Neural-network predictions for known or invented materials (not first-principles results).

With ML-r2SCAN+rVV10 with HSE06 band edges, we obtain for a tin dopant on an antimony site in ordered InSb0.375As0.25P0.375 (P-1) (defect formation energy minimized over growth conditions) (remark: further charges may be stable) an energy of defect formation with the Fermi level at the gap centre of 0.55 eV.
With ML-r2SCAN+rVV10, we obtain for C4H12N6O4Mo2 (C2/c) an electron effective mass m* of 7.3 m0.
With ML-r2SCAN+rVV10, we obtain for Tm2NCd2 (R3m) a K_0 of 87 GPa.
With an ML model of the study of adsorption in HSE06 (starting from r2SCAN+D4's structures), we obtain for the (011) surface of Rb3Ti3Al2Cu3S12 (P21) an E_ads of CO (HSE06) of -0.68 eV.